The numbers that follow are not calculations or measurements: all are machine-learned estimates of what the specified method would give. Some random noise has been added.

The surrogate r2SCAN result for the interface segregation energy (referenced to the dopant inside the semiconductor, negative if the best interface site attracts it) of one Ga atom in place of a host Si atom placed at the Ni4B3-on-Si(001) interface (remark: an idealized interface) is -0.90 eV.
Note that the surrogate r2SCAN work of separation for an interface holding B at 11.0 atoms per nm² between In(101) and VSi-ended A15-type V3Si(001) (remark: not checked against measurements) is 1.3 J/m².
According to surrogate HSE06, the neutral-pair binding energy for one F atom in place of a host P atom with substitutional N on the P site as its nearest neighbour in zinc-blende InP equals 0.8 eV.
With exchange and correlation described by surrogate r2SCAN, the relaxed work of separation (impurity left on the energetically preferred surface) for Na(110) on TaB(111) (CrB structure) with 2.5e14 H atoms per square centimetre between them (remark: not checked against measurements) is about 1.3 J/m2.
For the defect binding energy (pair and separate parts all uncharged, positive means bound) for Pt occupying one Ge site immediately neighbouring a single Se atom replacing Si in SiGe (F-43m), the surrogate HSE06 value is 1.7 eV.
